Surrogate-model predictions

Crystal & Functional & Remark & Result \\
\hline
I4/mmm Mn2Au(001) on Cmcm TaB(001) & ML-predicted r2SCAN+rVV10 & - & ideal work of separation (W_sep) 4.34 J/m^2 \\
W₂C(101)/MoSi₂(101) interface & ML-predicted r2SCAN+rVV10 & - & ideal work of separation (W_sep) 3.99 J/m^2 \\
Mo-ended rhombohedral MoB2-type MoB₂(0001)/Ni(111) interface & ML-predicted r2SCAN+rVV10 & this method has passed no lab check, and failed one on pairs that react & separation work 4.84 J/m^2 \\
scheelite-type CaMoO₄(001)/Ba(110) interface & ML-predicted r2SCAN+rVV10 & this method failed a lab check: a work of adhesion's change between two substrates & separation work 0.99 J/m^2 \\